Estimated by a model fitted to DFT

Crystal	Method	Remark	Ideal work of separation [J/m²]
Ce(111) on Li2O(111) (antifluorite structure)	ML-predicted r2SCAN+rVV10	this method failed a lab check: a work of adhesion's change between two substrates	0.68
La<sub>2</sub>O<sub>3</sub> (0001) [P-3m1] with a VTc (110) [Pm-3m] overlayer	ML-predicted r2SCAN+rVV10	this method failed a lab check: work of separation	1.69
Nb<sub>3</sub>Te (100) [Pm-3n] with a ThGe (100) [Fm-3m] overlayer	ML-predicted r2SCAN+rVV10	-	2.52
DyH<sub>2</sub> (110) [Fm-3m] with a WN (10-10) [P-6m2] overlayer	ML-predicted r2SCAN+rVV10	-	2.06
WO<sub>3</sub> (001) [P4/nmm] with a Co<sub>2</sub>AlSi<sub>2</sub> (01-11) [P-3m1] overlayer	ML-predicted r2SCAN+rVV10	this method failed a lab check: work of separation	1.15
Na (110) [Im-3m] with a VB (111) [Cmcm] overlayer	ML-predicted r2SCAN+rVV10	-	1.32
Tl (0001) coating on B-terminated aluminium diboride-type MgB<sub>2</sub> (10−14)	ML-predicted r2SCAN+rVV10	this method has passed no lab check, and failed one on pairs that react	1.13
Ti<sub>5</sub>Si<sub>3</sub> (10-10) [P6<sub>3</sub>/mcm] with a Sr (0001) [P6<sub>3</sub>/mmc] overlayer	ML-predicted r2SCAN+rVV10	-	1.9